None of the values below was calculated or measured; each is a machine-learned estimate of what the named method would yield. Some random noise has been added.

Method: estimated hybrid DFT (HSE06); property: complex binding energy (energy cost of separating the pair) for neutral pair from neutral constituents; structure: substitutional zirconium next to substitutional fluorine in Si-I; value: about 3.0 eV.
The value we adopt for the estimated r2SCAN+rVV10 work of separation of Bi (0001) bonded to N-terminated TaN (10-12) (tungsten carbide type) with 11.7 atoms/nm² of Zr in between (remark: this method has passed no lab check, and failed one on pairs that react) is 2.1 J/m².
With the estimated r2SCAN+rVV10 functional, the interfacial work of separation for the W (110)/anti-CdI2-type Nb2C (0001) stack with F at a dose of 7.1e14 cm^-2 between the layers (remark: this method has passed no lab check, and failed one on pairs that react) works out to 1.50 J/m².
The estimated hybrid DFT (HSE06) prediction for the binding energy Eb for neutral defects (positive if bound) of a defect pair of Sc at the Zr position and Bi at the Hf position in HZO (HfZrO4) (#7, an ordered alloy) is 4.09 eV.
The separation energy per unit area (after relaxation, impurity kept on the side that minimizes the energy) for Cu (111) in contact with Fe2P-type Pd2Si (0001) across an interface containing C at 0.57 monolayer coverage (remark: not checked against measurements), according to estimated DFT (r2SCAN), is 1.1 J/m².
Estimated DFT (r2SCAN) minimum segregation energy (interface minus semiconductor interior, at the most favourable site) for a single Se atom replacing Si at the interface of RhGa on SiGe (110) (remark: an idealized interface): -1.53 eV.
Going by estimated hybrid DFT (HSE06), the binding energy (positive if they attract) (between neutral defects) for a pair made of a bismuth atom occupying an oxygen lattice site and zinc at an interstitial site in θ-Al2O3 should be 2.3 eV.
